Estimates from a network trained on simulations for real and hypothetical materials (not calculations).

formula, space group, functional, work function Φ [eV]
manganese aluminum germanide (111), P4/nmm, ML-PBEsol, 4.46